Estimated by a model fitted to DFT

formula	theory	remark	work of separation W_sep [J m-2]
SiC(110) [F-43m]/LiAlGe(110) stack	surrogate r2SCAN+rVV10	-	2.43
TiSi2(010) [Cmcm]/Sb2S3(100) stack	surrogate r2SCAN+rVV10	this method failed a lab check: work of separation	1.65
Pnma PtSi(011) on Fm-3m Ag(111)	surrogate r2SCAN+rVV10	-	2.1
Pa-3 MgSe2(100) on R-3m NaTmS2(0001)	surrogate r2SCAN+rVV10	-	0.35
P63/mmc Ti3Al(10-10) on Fm-3m MgO(100)	surrogate r2SCAN+rVV10	this method failed a lab check: work of separation	1.7
SrGa4(112)/RuSb2(010) stack	surrogate r2SCAN+rVV10	this method failed a lab check: work of separation	1.51
LaBi(100)/PdHg(101) stack	surrogate r2SCAN+rVV10	-	1.38
TlBiS2(0001)/AgYTe2(101) stack	surrogate r2SCAN+rVV10	-	0.45
Mg(0001)/MgF2(101) stack	surrogate r2SCAN+rVV10	this method failed a lab check: work of separation	0.52
K2SiF6(111)/LaBO3(011) stack	surrogate r2SCAN+rVV10	-	0.68
Im-3m Ta(110) on R-3m KSmS2(10-14)	surrogate r2SCAN+rVV10	this method failed a lab check: work of separation	1.6
Fm-3m RbI(100) on P21 HfZrO4(001) [ferroelectric hafnia (100)]	surrogate r2SCAN+rVV10	-	0.46
WO3(010) (monoclinic tungsten trioxide type)–RuAl(110) interface	surrogate r2SCAN+rVV10	this method failed a lab check: a work of adhesion's change between two substrates	1.17
Li(111)/Dy(10-11) stack	surrogate r2SCAN+rVV10	-	1.35
TaP(001)/NbRh3(100) stack	surrogate r2SCAN+rVV10	-	5.12
TiAl3(112)/Lu2WO6(100) stack	surrogate r2SCAN+rVV10	this method failed a lab check: work of separation	1.41
KErTe2(11-20)/Ge2Sb2Te5(0001) stack	surrogate r2SCAN+rVV10	-	0.32
MgPd(111)/TiSi2(021) [Cmcm] stack	surrogate r2SCAN+rVV10	-	3.03
PdCoO2(0001)/Tb(10-11) stack	surrogate r2SCAN+rVV10	-	5.8
F-43m TiNiSn(100) on P63/mmc InGaO3(11-20)	surrogate r2SCAN+rVV10	-	2.35
Pd(111) on Mo2N(100) (anti-anatase structure)	surrogate r2SCAN+rVV10	this method has passed no lab check, and failed one on pairs that react	3.71
La2O2S(0001)/GeS(001) stack	surrogate r2SCAN+rVV10	-	0.52
Mo(110)/Zn2V2O7(111) stack	surrogate r2SCAN+rVV10	this method failed a lab check: work of separation	2.63